formula  space group  functional  heat of formation [eV atom⁻¹]
Ag2Br10CoPuTl  R-3  ML-r2SCAN+U  -0.91